Surrogate-model predictions

Q: What does estimated r²SCAN+rVV10 give for an Au(100)/ScAl3(100) junction?
A: The work of separation is 3.45 J m-2.

Task: estimate the estimated r²SCAN+rVV10 result for the Sn-terminated 211 MAX-type Ti2SnC(0001)/Ni(111) interface (remark: this method has passed no lab check, and failed one on pairs that react).
Answer: work of separation 3.44 J m-2

Task: estimate the estimated r²SCAN+rVV10 result for P21/c SrBiO3(010) on Fd-3m ZnGa2O4(110).
Answer: work of separation 2.2 J m-2

Task: estimate the estimated r²SCAN+rVV10 result for a La10Si8O3(10-10)/Pt(110) junction.
Answer: work of separation 4.38 J m-2